Estimates, from a fitted model

Columns: ML-estimated energy gap [eV]; ML-estimated atomic volume [Å³]; ML-estimated bulk modulus [GPa]; ML-estimated formation energy [eV/atom]
In6Hg3Pb3WS17 | 1.94 23.8 37.7 -0.56
Ca$_{0.25}$Sr$_{0.75}$Cl$_2$ | 7.22 27.6 34.0 -2.83
SiO$_{0.5}$Te$_{1.5}$ | 1.85 29.8 15.9 -0.68
C$_{18}$H$_{14}$P$_2$O$_2$Se$_2$ | 2.30 11.66 11.1 -0.01
KSmTe2 (R-3m) | 2.19 36.2 28.6 -1.60
BCo$_{0.02}$Fe$_{1.98}$O$_{12}$P$_3$ | 3.40 11.49 68 -2.30
SmNaSe$_4$Si | 2.56 26.2 30.9 -1.36
Cs$_{0.3}$Rb$_{0.7}$Fe$_2$BiO$_5$ | 1.89 15.24 71 -1.63
Ba$_2$As$_{1.39}$Sb$_{0.61}$S$_5$ | 1.91 27.4 30.2 -1.24
LiAlH$_8$N$_2$F$_6$ | 9.36 7.83 35.7 -1.83
H13InBr2O7 | 4.60 11.03 22.8 -1.09
RbAgTe | 1.40 33.2 24.5 -0.70
Bi2Se2.98S0.02 | 0.32 28.3 40.5 -0.28
tetragonal Si$_2$SeF$_6$ (P4$_3$2$_1$2, no. 96) | 6.13 17.27 12.1 -2.95
Ba$_2$In$_{0.96}$Ga$_{0.04}$TaO$_6$ | 4.20 14.21 157 -3.03
Bi$_2$Cl$_8$Cu$_3$S$_2$ | 1.69 23.3 31.3 -0.76
Ga0.75Sb1.25Se0.06 | 0.68 27.8 48.5 -0.21
KO2Rh | 1.85 12.77 127 -1.32
Al$_{0.98}$Ga$_{0.02}$N | 6.03 10.44 210 -1.63
BBr<sub>2</sub>CsO<sub>3</sub>Zn<sub>2</sub> | 5.95 24.0 25.7 -1.98
Ga$_2$InTe$_3$ | 0.79 29.4 27.3 -0.43
Mn$_{0.25}$Cu$_{0.75}$O | 1.26 10.92 124 -1.12
Na$_4$Eu$_2$Sb$_2$Se$_7$ | 1.76 27.4 28.5 -1.23
FeSn$_{0.02}$Si$_{0.98}$ | 0.09 11.31 179 -0.38
Gd$_{2.88}$Sc$_{1.12}$S$_6$ | 1.74 21.7 81 -2.30
BaLa$_2$O$_2$S$_2$ | 3.63 22.2 69 -3.14
Cs$_4$BiAs$_3$S$_7$ | 1.72 31.8 17.1 -0.80
Sr$_3$Al$_3$SbGe$_2$O$_{14}$ | 5.14 13.23 106 -2.88
In$_{0.97}$Al$_{0.03}$GaSb$_2$ | 0.40 31.0 52 -0.17
Mo$_{0.82}$W$_{0.18}$S$_{0.21}$Se$_{1.79}$ | 1.59 19.86 51 -0.76
Zr$_{0.18}$Ti$_{0.82}$SnSe$_3$ | 0.69 24.3 31.9 -0.93
Cu2.03Ba1.04Ge0.66Si0.31Te1.6Se2.4 | 1.39 26.5 44.3 -0.76